rock-salt NbN(100)/Cd2GeAs4(001) junction / ML-r²SCAN+rVV10 / shortest distance across: 2.68 Å
tetragonal MgAu3Al2 [P4/mmm] / ML-r²SCAN / permittivity at 633 nm (ε1): -28.9
Hf6Sc6Si5Ge21 [Pnma] / ML-HSE / predicted band gap with spin-orbit coupling: 0.00 eV
orthorhombic Li2MnAsP3O12 [Pnma] / ML-r²SCAN+U / predicted gap slope with log volume: -1.49 eV
monoclinic LiCuGa2Te2Se2 [C2] / ML-r²SCAN+rVV10 and r²SCAN / largest longitudinal e: 0.08 C/m²
orthorhombic LaVFe2S [Pmn2_1] / ML-r²SCAN / rms Fermi velocity: 1.81 ×10⁵ m/s
orthorhombic Li2Bi2GeS6 [Fdd2] / ML-r²SCAN / size of hydrostatic d: 14.24 pC/N
monoclinic Ca4IrAl [C2/c] / ML-r²SCAN / spin polarisation at Fermi level: 3 %
tetragonal Sc2OSe2 [P4/nmm] / ML-rev-vdW-DF2 / net moment: 0.000 μB per atom
BaIrNiAl2 [P4/nmm] / ML-r²SCAN / resistivity times mean free path along worst axis: 38.9 ×10⁻¹⁶ Ω m²
Cu(111)/GaGeTe(0001) junction / ML-r²SCAN+rVV10 / shortest distance across: 2.62 Å
monoclinic La2CoCuZn [P2_1/m] / ML-r²SCAN / mean sound speed: 1.60 km/s
KAgBr3 [I4/mmm] / ML-r²SCAN+rVV10 / interband ε2 (1.5 eV): 2.74
cubic LiMnCoSb [F-43m] / ML-r²SCAN / spin polarisation at Fermi level: 96 %
AlTi3N5 [P63/mmc] / ML-r²SCAN / hole polaron binding: 71 meV
tetragonal RbTlEuBr4 [I4mm] / ML-r²SCAN+rVV10 shifted to the HSE06 gap / efficiency of an ideal solar cell 0.5 μm thick by direct absorption: 5.0 %
cubic TiMnCoIn [F-43m] / ML-r²SCAN / wavelength (dip in reflectance): 509 nm
orthorhombic Pd5In2Ga [Pbam] / ML-r²SCAN / resistivity times mean free path along worst axis: 19.4 ×10⁻¹⁶ Ω m²
Co(0001) deposited on ReB2(11−20) / ML-r²SCAN+rVV10 (remark: this method failed a lab check) / contact angle: 19 degrees
tetragonal SrYAl2 [P4/mmm] / ML-r²SCAN / states at Fermi level with spin-orbit coupling: 0.479 per eV per atom
monoclinic Y2Ho12Ni9B10 [P2/m] / ML-r²SCAN / cohesive energy: 5.49 eV/atom
triclinic Li2BaAl4Si4O16 [P-1], temp. 300 K / ML-r²SCAN / tunnelling percent of conductivity: 21.4
SrCo3O7 [Pnma] / ML-r²SCAN+U / vibrational free energy (600 K): -22 meV/atom
cubic Ba4P2Se [Fd-3m] / ML-r²SCAN + spin-orbit coupling / r2SCAN gap with the coupling: 1.22 eV